formula & symmetry & theory & C11 [GPa] \\
\hline
Ba₃La₃In₂Ir₂ & P2₁/m & ML-r2SCAN & 46 \\
Y₆O₃Cl₅ & C2/m & ML-r2SCAN & 81 \\
Pd2N2F & I4/mmm & ML-r2SCAN & 173 \\
Sr₇Ca₂₁Sc₂₄ & P1 & ML-r2SCAN & 47 \\
CaLaPt2Zn2 & P-3m1 & ML-r2SCAN & 130 \\
Mg₂AlGaAg₂Te₆ & P2₁ & ML-r2SCAN+rVV10 and r2SCAN & 63 \\
Sn₉AuIn₂ & P4/mmm & ML-r2SCAN & 65 \\
MnVSe₃F & P3m1 & ML-r2SCAN+rVV10 & 105 \\